Estimated by a model fitted to DFT

## Fm-3m LaSe(100) on P63/mmc Ti2InN(0001)
ML-estimated r²SCAN+rVV10 results
work of separation: 1.94 J/m²

## V$_{3}$B$_{2}$(100)/RbI(100) interface
ML-estimated r²SCAN+rVV10 results
remark: this method failed a lab check: work of separation
work of separation: 0.79 J/m²

## ScPd$_{3}$(110)/Zr$_{3}$Te(110) interface
ML-estimated r²SCAN+rVV10 results
work of separation: 4.56 J/m²

## YNi$_{2}$(111)/Ti$_{3}$Ge(110) interface
ML-estimated r²SCAN+rVV10 results
work of separation: 2.92 J/m²

## Y$_{2}$Ti$_{2}$O$_{7}$(100)/tetragonal HfO$_{2}$(001) interface
ML-estimated r²SCAN+rVV10 results
work of separation: 2.08 J/m²

## F-43m GaSb(110) on R-3m TlBiTe2(01-12)
ML-estimated r²SCAN+rVV10 results
work of separation: 0.42 J/m²

## Ti$_{3}$SiC$_{2}$(0001)/GaAs(111)A interface
ML-estimated r²SCAN+rVV10 results
remark: this method failed a lab check: work of separation
work of separation: 3.01 J/m²

## P42/mnm RuO2(110) on P63/mmc BN(0001)
ML-estimated r²SCAN+rVV10 results
remark: this method failed a lab check: work of separation
work of separation: 0.47 J/m²

## Y(0001)–Mo-terminated Mo$_{3}$Si(110) (A15 structure) interface
ML-estimated r²SCAN+rVV10 results
remark: this method has passed no lab check, and failed one on pairs that react
work of separation: 3.48 J/m²

## Cmcm YSi(010) on Pm-3m RuAl(100)
ML-estimated r²SCAN+rVV10 results
work of separation: 3.94 J/m²

## cubic PbTiO$_{3}$(110)/MgMoN$_{2}$(10$\bar{1}$2) interface
ML-estimated r²SCAN+rVV10 results
work of separation: 1.6 J/m²

## Sr$_{2}$Ru$_{3}$O$_{10}$(10$\bar{1}$)/Sr$_{3}$Ti$_{2}$O$_{7}$(001) interface
ML-estimated r²SCAN+rVV10 results
remark: this method failed a lab check: work of separation
work of separation: 0.93 J/m²

## R-3m Sr3P2O8(01-12) on Fm-3m YN(100)
ML-estimated r²SCAN+rVV10 results
work of separation: 0.86 J/m²

## CdTe(110)/NdScO$_{3}$(100) interface
ML-estimated r²SCAN+rVV10 results
work of separation: 0.54 J/m²

## NiSb$_{2}$(010)/Ta$_{2}$Si(101) interface
ML-estimated r²SCAN+rVV10 results
work of separation: 2.22 J/m²

## CuPN$_{2}$(110)/MgI$_{2}$(01$\bar{1}$1) interface
ML-estimated r²SCAN+rVV10 results
work of separation: 0.51 J/m²